{"formula": "Re₄O₃", "sg": "P4/nmm", "xc": "ML-r²SCAN, quasi-harmonic to first order", "mean linear thermal expansion at 300 K by r2SCAN [10⁻⁶/K]": 4.8}
{"formula": "KCdGaS₃", "sg": "Cm", "case": "point defect K(Cd)", "xc": "ML-r²SCAN with HSE06 band edges", "remark": "further charges may be stable", "transition level above valence band (0/-1) [eV]": 0.83}
{"formula": "RbCa2F5", "sg": "Immm", "xc": "ML-r²SCAN+rVV10", "formation energy [eV/atom]": -3.80}
{"formula": "ScHf₃O", "sg": "Pm3̄m", "case": "(2 2 1) surface", "xc": "ML-r2SCAN", "work function [eV]": 3.67}
{"formula": "ZnSi₂", "sg": "Fm3̄m", "case": "zinc–silicon anti-site defect pair, charge: 0", "xc": "ML-r2SCAN", "energy to exchange two nearby atoms [eV]": 0.43}
{"formula": "AgAlP₂S₆", "sg": "C2", "xc": "ML-HSE06", "estimated band gap [eV]": 2.90}
{"formula": "Ba₃Al₂Ga₂SeS₁₁", "sg": "Cm", "case": "at a temperature of 300 K", "xc": "ML-r²SCAN+rVV10", "isotopically pure lattice thermal conductivity [W/(m K)]": 0.98}
{"formula": "AlV₂InS₅", "sg": "P1̄", "xc": "ML-r²SCAN and r²SCAN+rVV10", "static dielectric constant": 19.3}
{"formula": "a-Mg₀.₅₂Si₀.₄₈O₁.₂₂₉N₀.₁₆₈", "xc": "ML-r2SCAN", "remark": "a learned potential made the glass", "estimated gap with tail states [eV]": 3.56}
{"formula": "amorphous HfSiO₄–crystalline Ta₃YN₄ interface, with 2 interfacial O atoms per nm²", "xc": "ML-r2SCAN", "remark": "a learned potential made the glass; this method failed a lab check", "effective work function [eV]": 4.40}
{"formula": "YSn₃/ZnO(0001̄) Schottky junction", "xc": "ML-r²SCAN with HSE06 band edges", "remark": "this method failed a lab check", "electron barrier [eV]": 0.17}
{"formula": "amorphous Y2Zr2O7 on GaN", "xc": "ML-r²SCAN with hybrid band edges", "remark": "a learned potential made the glass; this method failed a lab check", "electron barrier [eV]": 1.46}
{"formula": "a-Ni₁₈Si₆₃B₁₉ (at.%)", "xc": "ML-r2SCAN", "remark": "a learned potential made the glass", "density [g/cm³]": 4.38}
{"formula": "Sr2Ru3RhSi4", "sg": "P-4m2", "xc": "ML-r2SCAN", "plasma frequency [eV]": 3.64}
{"formula": "Y₃ZnGa₂", "sg": "Cmcm", "case": "gallium–zinc anti-site defect pair, charge: 0", "xc": "ML-r2SCAN", "energy to exchange two nearby atoms [eV]": 0.17}
{"formula": "amorphous Hf62La22Si16 oxynitride with 52% N", "xc": "ML-r²SCAN+rVV10", "remark": "a learned potential made the glass", "density [g/cm³]": 8.10}
{"formula": "BaAgAlSn₂", "sg": "I4̄m2", "xc": "ML-r2SCAN", "estimated band gap [eV]": 0.00}
{"formula": "CdSe/AlAs0.5Sb0.5 on InP(001)", "xc": "ML-HSE06 with spin–orbit coupling", "remark": "this method failed a lab check", "electron barrier from the first layer into the second [eV]": 1.11}
{"formula": "In2CrTe4", "sg": "P-3m1", "case": "(10-10) surface", "xc": "ML-r²SCAN+rVV10", "surface energy [J/m2]": 0.42}
{"formula": "Mo3N2", "sg": "C2/m", "case": "neutral N vacancy, N-rich", "xc": "ML-r2SCAN", "formation energy [eV]": 1.38}
{"formula": "ZrNi₂O₄", "sg": "P2/c", "xc": "ML-HSE06", "electronic permittivity": 4.52}
{"formula": "Zr₃W(PO₄)₆", "sg": "R3", "xc": "ML-r2SCAN", "electronic permittivity": 3.03}
{"formula": "SbMnO(PO₄)", "sg": "P2₁/c", "xc": "ML-r²SCAN+U and HSE06", "electronic permittivity": 3.34}
{"formula": "Bi(0001) on SrO-terminated cubic perovskite-structured SrTiO₃(001)", "xc": "ML-r²SCAN+rVV10", "remark": "this method failed a lab check", "work of separation [J/m²]": 0.34}
{"formula": "Tb18CrFe2Te6", "sg": "P-62m", "case": "(21-30) surface", "xc": "an ML model of the study of adsorption in HSE06 (starting from r²SCAN's structures)", "adsorption energy of H by HSE06 [eV]": -1.14}
{"formula": "NbZn₃Co₅Rh₇", "sg": "I4/mmm", "case": "(1 1 4) surface", "xc": "ML-r2SCAN", "surface energy [J/m2]": 2.06}
{"formula": "a-Ge₁₁Te₄₆Se₄₃ (at.%)", "xc": "ML-r²SCAN+rVV10", "remark": "a learned potential made the glass", "density [g/cm³]": 5.00}
{"formula": "LiBiIn4Cr4F30", "sg": "P-1", "xc": "ML-r²SCAN+rVV10", "shear modulus [GPa]": 27.9}
{"formula": "Nb₃Te/GaN(101̄0) Schottky junction", "xc": "ML-r2SCAN", "interface energy [J/m²]": 1.04}
{"formula": "AlNS2Cl6", "sg": "P21/m", "xc": "ML-HSE06", "estimated band gap [eV]": 2.91}
{"formula": "Th₃ZrO₈", "sg": "R3̄m", "xc": "ML-r2SCAN", "electronic permittivity": 4.65}
{"formula": "TiTa₂Fe₃", "sg": "P4/mmm", "xc": "ML-r2SCAN", "bulk modulus [GPa]": 186}